Approximate values from a learned model for known or invented materials:

With ML-r2SCAN meta-GGA, we obtain for VPd3Sc4 (space group I4/mmm) an optical reflectivity R at 633 nm of 54.8 %.

With ML-r2SCAN meta-GGA, we obtain for Ba2Sn (space group Pnma, No. 62) a largest phonon band gap of 2 cm⁻¹.

With ML-r2SCAN meta-GGA, we obtain for TaNbRuPt (space group Pmmm) a modulus of hydrostatic compression of 261 GPa.

With ML-r2SCAN meta-GGA, we obtain for NiMg2MnS4 (space group I-42m, No. 121) (at a temperature of 300 K) a phonon frequency below which 90% of the heat is carried of 127 cm⁻¹.

With ML-r2SCAN+rVV10 with HSE06 band edges, we obtain for ZnSiAs2 (100) contacted by Hf (10-10) (remark: this method failed a lab check) a Schottky barrier Φ_p of 0.72 eV.

With ML-r2SCAN+U, we obtain for Sr3CoNb2O9 (space group P21/c) an energy difference from the first conduction band to the next with the same spin of 0.04 eV.

Calculations on Ag2MnSnTeSe3 (space group Cm, No. 8) with ML-r2SCAN meta-GGA yield a r²SCAN energy gap without spin-orbit interaction of 0.40 eV.

Calculations on Zr9Al7Zn7Rh5 (space group P4/mmm, No. 123) with ML-r2SCAN meta-GGA yield a modulus of hydrostatic compression of 133 GPa.

With ML-r2SCAN+rVV10 shifted to the HSE06 gap, we obtain for SiF4 (space group I4/mmm, No. 139) a refractive index n_c at 589 nm of 1.37.

With ML-r2SCAN meta-GGA, we obtain for Mo3C2 (space group Fddd, No. 70) an Im ε_inter at ħω = 1.5 eV of 33.1.

With ML-r2SCAN meta-GGA, we obtain for Hf2ScInSb2O12 (space group Pc, No. 7) a hole eff. mass (c direction) of 5.0 m0.

With ML-r2SCAN meta-GGA, we obtain for Cd7In2Zn2 (space group C2/m, No. 12) an average interband dielectric loss factor ε″ over the 800–2500 nm band of 79.7.

With ML-r2SCAN+rVV10, we obtain for BaWO4 (001) deposited on Bi2SiO5 (100), fit 2 an interface dipole potential step ΔV of -0.73 eV.

Calculations on Sc9Ga2Al (space group P4/mmm, No. 123) with ML-r2SCAN meta-GGA yield a universal anisotropic index of 0.231.

Calculations on RbAgMnSe2 (space group Pmm2, No. 25) with ML-r2SCAN+rVV10 yield a D_calc of 5.09 g/cm³.

With ML-HSE06 with spin–orbit coupling, we obtain for AlAs0.4375Sb0.5625/GaP on InP(001) a predicted energy gap of the second layer of 0.78 eV.